ML estimates for known or invented materials:

At the ML-HSE06 hybrid DFT level, rhombohedral NaLi$_2$Co$_3$Te$_6$ (R-3m, rhombohedral) shows a reflectance in the transparent region below the gap of 0.33.
According to ML-r2SCAN meta-GGA, Sr2Mg3Co5H25 (P21/c) has a reflectance in the transparent region below the gap of 0.14.
At the ML-HSE06 hybrid DFT level, monoclinic KTbS$_2$ (C2/c, monoclinic) shows a reflectance in the transparent region below the gap of 0.12.
According to ML-HSE06 hybrid DFT, rhombohedral LiErS$_2$ (R-3m, rhombohedral) has a reflectance in the transparent region below the gap of 0.15.
According to ML-HSE06 hybrid DFT, Sc3O2(BO3) (Pc) has a reflectance in the transparent region below the gap of 0.13.
At the ML-HSE06 hybrid DFT level, triclinic potassium hexafluorophosphate (P1, triclinic) shows a reflectance in the transparent region below the gap of 0.024.
According to ML-r2SCAN and r2SCAN+rVV10, orthorhombic Sb$_2$SO$_6$ (P2$_1$2$_1$2, orthorhombic) has a reflectance in the transparent region below the gap of 0.10.
According to ML-r2SCAN+rVV10 and PBEsol+U, Zn2InGa3Te6S2 (P1) has a reflectance in the transparent region below the gap of 0.25.
At the ML-r2SCAN and r2SCAN+rVV10 level, rhombohedral Li$_5$Se$_3$S$_2$O$_{15}$F$_5$ (R-3, rhombohedral) shows a reflectance in the transparent region below the gap of 0.047.
At the ML-r2SCAN and HSE06 level, K3YF6 (P21/c) shows a reflectance in the transparent region below the gap of 0.026.
According to ML-r2SCAN meta-GGA, hexagonal LuSb₇O₁₉ (P6̄c2) has a reflectance in the transparent region below the gap of 0.11.
At the ML-HSE06 hybrid DFT level, monoclinic CdZn$_3$(CN$_2$)$_4$ (C2, monoclinic) shows a reflectance in the transparent region below the gap of 0.09.
According to ML-HSE06 hybrid DFT, orthorhombic Na$_3$Ga$_2$(PO$_4$)$_2$F$_3$ (Cmcm, orthorhombic) has a reflectance in the transparent region below the gap of 0.045.
According to ML-r2SCAN and r2SCAN+rVV10, orthorhombic Cs$_3$NaSe$_2$ (Ibam, orthorhombic) has a reflectance in the transparent region below the gap of 0.10.
According to ML-HSE06 hybrid DFT, orthorhombic FrCsSc$_2$F$_8$ (Pmmn, orthorhombic) has a reflectance in the transparent region below the gap of 0.038.
According to ML-r2SCAN and r2SCAN+rVV10, triclinic SrSiS$_3$ (P-1, triclinic) has a reflectance in the transparent region below the gap of 0.13.
According to ML-r2SCAN meta-GGA, rhombohedral Sc$_6$SeO$_{12}$ (R-3, rhombohedral) has a reflectance in the transparent region below the gap of 0.13.
According to ML-HSE06 hybrid DFT, monoclinic Bi$_6$TiO$_8$(PO$_4$)$_2$ (C2, monoclinic) has a reflectance in the transparent region below the gap of 0.13.
According to ML-r2SCAN+U and PBEsol+U, orthorhombic Ag$_4$Mo$_5$O$_{17}$ (Imm2, orthorhombic) has a reflectance in the transparent region below the gap of 0.17.
According to ML-HSE06 hybrid DFT, orthorhombic lanthanum scandate (Pnma, orthorhombic) has a reflectance in the transparent region below the gap of 0.12.
At the ML-HSE06 hybrid DFT level, NaAl(PO4)(OH) (P-1) shows a reflectance in the transparent region below the gap of 0.053.
According to ML-HSE06 hybrid DFT, orthorhombic Bi$_5$Y$_3$O$_{12}$ (I2$_1$2$_1$2$_1$, orthorhombic) has a reflectance in the transparent region below the gap of 0.14.
At the ML-HSE06 hybrid DFT level, trigonal FeCoSeO$_6$ (P-31c, trigonal) shows a reflectance in the transparent region below the gap of 0.16.
At the ML-HSE06 hybrid DFT level, monoclinic (H$_3$O)Ag(HSO$_4$)$_2$ (P2$_1$/c, monoclinic) shows a reflectance in the transparent region below the gap of 0.048.